Estimated by a model fitted to DFT

With surrogate HSE06, we obtain for a Cu–Mg defect pair (Cu_C–Mg_C) in 3C-carborundum an E_b (isolated defects minus complex) for Cu_C^× + Mg_C^• → (Cu_C-Mg_C)^• of 2.19 eV.
With estimated HSE06, we obtain for Al on Ga's site next to interstitial O in wurtzite GaN [P63mc] (remark: shallow levels aren't counted) a (0/−2) level relative to the valence band maximum of 2.63 eV.
Calculations on a Ti–W defect pair (Ti_B–W_B) in hexagonal boron nitride with surrogate HSE06 yield an E_b (isolated defects minus complex) for neutral defects of 1.43 eV.
Calculations on a C–Mn defect pair (C_Si–Mn_i) in diamond cubic elemental silicon with estimated HSE06 (remark: shallow levels aren't counted) yield a (+1/0) level's depth below the conduction band minimum of 0.3 eV.
With ML-HSE06, we obtain for a N–Fe defect pair (N_O–Fe_i) in θ-aluminium oxide an E_b (isolated defects minus complex) for N_O^• + Fe_i^•• → (N_O-Fe_i)^••• of 0.32 eV.
With estimated HSE06, we obtain for a Zn–Cu defect pair (Zn_Y–Cu_i) in cubic yttrium(III) oxide [Ia-3] (remark: shallow levels aren't counted) a (+2/+1) level relative to the valence band maximum of 0.86 eV.
With ML-predicted HSE06, we obtain for a Ge–Si defect pair (Ge_Zr–Si_Zr) in baddeleyite (zirconium oxide) (remark: shallow levels aren't counted) a (+1/0) level relative to the valence band maximum of 0.81 eV.
Calculations on a Cu–Zr defect pair (Cu_Si–Zr_Si) in α-quartz silicon dioxide with ML-HSE06 (remark: shallow levels aren't counted) yield a (+1/0) level relative to the valence band maximum of 0.26 eV.
Calculations on a vacancy of Hf next to a vacancy of Hf in HfO2 [Pca21] with ML-HSE06 (remark: shallow levels aren't counted) yield a (0/−1) level relative to the valence band maximum of 1.62 eV.
Calculations on a B–Ge defect pair (B_Al–Ge_Al) in rhombohedral lanthanum aluminum oxide with estimated HSE06 yield an E_b (isolated defects minus complex) for B_Al^• + Ge_Al^• → (B_Al-Ge_Al)^•• of -0.01 eV.
With surrogate HSE06, we obtain for a C–Cu defect pair (C_O–Cu_Si) in hafnon (hafnium orthosilicate) (remark: shallow levels aren't counted) a (−1/−2) level's depth below the conduction band minimum of 2.7 eV.
With ML-estimated HSE06, we obtain for an As–Ti defect pair (As_In–Ti_In) in CuAu-I ordered GaInAs2 [P-4m2] (an ordered alloy) an E_b (isolated defects minus complex) for As_In^× + Ti_In^• → (As_In-Ti_In)^• of 0.19 eV.
Calculations on a Mo–Mo defect pair (Mo_i–Mo_i) in 2H-molybdenum(IV) sulfide [P6_3/mmc] with ML-predicted HSE06 (remark: shallow levels aren't counted) yield a (+1/0) level relative to the valence band maximum of 1.05 eV.
With estimated r²SCAN, we obtain for the Br–vacancy pair moving on the O sublattice in germanium oxide (GeO2) [P3_121] (α-quartz, +1 charge state) a migration barrier of 3.46 eV.
Calculations on diffusion of interstitial Ga in calcium difluoride (CaF2) [Fm-3m] (fluorite-type, +3 charge state) with surrogate r²SCAN yield a migration barrier of 1.96 eV.
With ML-estimated HSE06, we obtain for a F–In defect pair (F_O–In_O) in bixbyite indium sesquioxide [Ia-3] (remark: shallow levels aren't counted) a (+4/+2) level relative to the valence band maximum of 1.57 eV.
Calculations on a Be–vacancy defect pair (Be_Mg–V_O) in rock salt magnesia with ML-HSE06 yield an E_b (isolated defects minus complex) for Be_Mg^× + V_O^• → (Be_Mg-V_O)^• of 0.52 eV.
With surrogate HSE06, we obtain for As on B's site next to Re on B's site in cubic BAs [F-43m] an E_b (isolated defects minus complex) for E_F at midgap of 0.18 eV.
With estimated HSE06, we obtain for Li on In's site next to N on P's site in zinc-blende InP [F-43m] (remark: shallow levels aren't counted) a (−1/−2) level relative to the valence band maximum of 0.39 eV.
Calculations on an As–Ti defect pair (As_Ti–Ti_i) in rutile titania [P4_2/mnm] with surrogate HSE06 (remark: shallow levels aren't counted) yield a (0/−1) level relative to the valence band maximum of 3.37 eV.
Calculations on a C–Ta defect pair (C_Hf–Ta_Hf) in hafnium zirconate (HfZrO4) [Pc] (an ordered alloy) with ML-estimated HSE06 yield an E_b (isolated defects minus complex) for Fermi level at the host's own trapped hole's level of 0.14 eV.
With estimated HSE06, we obtain for a N–Sc defect pair (N_As–Sc_Ga) in zinc blende gallium(III) arsenide [F-43m] an E_b (isolated defects minus complex) for neutral defects of 0.54 eV.
Calculations on diffusion of interstitial C in disilicon dinitride oxide (Si2N2O) [Cmc2_1] (orthorhombic, +2 charge state) with ML-estimated r²SCAN yield a migration barrier of 1.2 eV.
Calculations on an As–B defect pair (As_N–B_Al) in wurtzite aluminium nitride with surrogate HSE06 (remark: shallow levels aren't counted) yield a (+3/+2) level relative to the valence band maximum of 0.61 eV.
Calculations on an In–Cl defect pair (In_Ga–Cl_i) in cubic gallium(III) phosphide with ML-estimated HSE06 (remark: shallow levels aren't counted) yield a (0/−1) level's depth below the conduction band minimum of 1.14 eV.
Calculations on a P–Se defect pair (P_In–Se_O) in indium gallium zinc oxide (InGaZnO4) [P2/m] (an ordered alloy) with ML-HSE06 (remark: shallow levels aren't counted) yield a (+4/+2) level relative to the valence band maximum of 0.39 eV.
With ML-estimated HSE06, we obtain for a Be–Sn defect pair (Be_Ge–Sn_Ge) in zinc blende SiGe (an ordered alloy) an E_b (isolated defects minus complex) for Be_Ge′′ + Sn_Ge^× → (Be_Ge-Sn_Ge)′′ of 0.04 eV.